ML estimates for materials that may not exist (not first-principles results).

Calculations on HfZr₂O₆ (space group No. 61) with ML-HSE06 hybrid DFT yield a predicted band gap of 5.60 eV.
Calculations on (IO)₂SO₄ (2L) with ML-r²SCAN+rVV10 (remark: this method failed a lab check) yield an energy per unit area required to separate the layers of 0.266 J m-2.
With ML-HSE06 hybrid DFT, we obtain for non-crystalline Te₃₉As₂₅S₁₅Ge₁₁Ga₁₀ (remark: a learned potential made the glass) a predicted E_gap (excl. tail states) of 1.55 eV.
Calculations on carbon substituting for tellurium (C_{Te}) in Cs₂Te₃ (space group No. 36) with ML-r²SCAN+rVV10 with HSE06 band edges (remark: further charges may be stable) yield a (0/-) acceptor level above the valence band of 1.24 eV.
Calculations on ordered Na₀.₅Li₀.₅BeAs (space group No. 129) with ML-HSEsol (remark: without LO-TO splitting) yield an ω_max(Γ) of 587 cm⁻¹.
With ML-r²SCAN+U and HSE06, we obtain for Li2Mg3Co4Sn3F23 (space group P312) an εs of 14.3.
With ML-r²SCAN+U, we obtain for Sc3SO6 (space group R32) a formation energy from the elements of -3.10 eV atom⁻¹.
With ML-r²SCAN with HSE06 band edges, we obtain for a Nb₅Si₃/AlN (0001̄) Schottky contact (remark: this method failed a lab check) an n-type Schottky barrier of 2.51 eV.
Calculations on amorphous Nd0.8Si0.2O1.6 on monolayer MoSe2 with ML-r²SCAN with hybrid band edges (remark: a learned potential made the glass; this method failed a lab check; 4f levels left out) yield an electron barrier from MoSe₂ into Nd₀.₈Si₀.₂O₁.₆ of 3.18 eV.
Calculations on a film of CuI (100) (F4̄3m) on InAs (110) (F4̄3m) with ML-r²SCAN+rVV10 with HSE06 band edges yield a hole barrier from CuI into InAs of 0.00 eV.
With ML-r²SCAN with HSE06 band edges, we obtain for Rh vacancy in RhAs2N3 (space group P21/m) (remark: further charges may be stable) a (0/-) acceptor level above the valence band of 0.41 eV.
Calculations on Ca₆P₃N (space group No. 148) with ML-r²SCAN+rVV10 yield a hole effective mass of 3.8 m0.
Calculations on the (100) surface of PtRhSe4 (space group C2/m) with ML-r²SCAN+rVV10 yield a vacuum work function of 5.67 eV.
With ML-HSE06 hybrid DFT, we obtain for Fr₆Rb₄Pb₅F₂₀ (space group No. 139) a predicted band gap of 4.10 eV.
With ML-r²SCAN+rVV10 with HSE06 band edges, we obtain for Ta on W's site in WSe2 (space group P63/mmc) (remark: further charges may be stable) a (0/-) acceptor level above the valence band of 0.12 eV.
With ML-r2SCAN meta-GGA, we obtain for a-Zr₅₈B₂₈Al₁₄ (remark: a learned potential made the glass) a volumetric mass density of 5.69 g/cm³.